* Ca3 In10 O20 Sn1 in No. 193: ML-r2SCAN+U electron band mass 0.3 m₀
* Ca2 O4 Pd1 in No. 55, lanthanum dopant on a calcium site: ML-HSE06 (remark: further charges may be stable) trap level E_t − E_v (+/0) 1.7 eV